## RuMoGa5Mn4Sm2(001) slab (space group No. 8)
ML-r2SCAN results
surface energy: 1.44 J/m2

## CsBi (space group Cm), (130) surface, from the bulk band edges
ML-r2SCAN+rVV10 results
ionization energy: 2.37 eV

## SnCu2PbCaTe4 (space group No. 14)
ML-HSE06, on the structure from r2SCAN+rVV10 results
electronic permittivity in HSE06: 14.8

## AuCu on 3C-SiC(110)
ML-r2SCAN with HSE06 band edges results
remark: this method failed a lab check
electron barrier: 0.55 eV

## Ho3ZrN (space group Pnma), neutral N vacancy, N-rich
ML-r2SCAN results
defect formation energy: 4.43 eV

## LiPd (10-10) on a CoSi2 (111) substrate
ML-r2SCAN+rVV10 results
remark: this method failed a lab check
work of separation: 3.26 J/m²

## InYCs2Br6 (space group No. 225)
ML-r2SCAN+rVV10 results
mean electron mass: 1.01 m_e

## MoBi2O6 (space group No. 136)
ML-HSE06 results
predicted band gap: 1.33 eV